Estimated by a model fitted to DFT

## R3m NiS(02-21) grown on P-3m1 MgBr₂(0001)
ML-estimated r2SCAN+rVV10 results
remark: this method failed a lab check: work of separation
work of separation: 0.2 J/m²

## I4₁/a CaWO₄(101) grown on R-3m CdCl₂(0001)
ML-estimated r2SCAN+rVV10 results
work of separation: 0.3 J/m²

## Pm-3n W(110) grown on R-3m KPrO₂(10-14)
ML-estimated r2SCAN+rVV10 results
remark: this method failed a lab check: work of separation
work of separation: 1.3 J/m²

## Fd-3m PrPt₂(110) grown on Pnma YScO₃(001)
ML-estimated r2SCAN+rVV10 results
remark: this method failed a lab check: work of separation
work of separation: 1.9 J/m²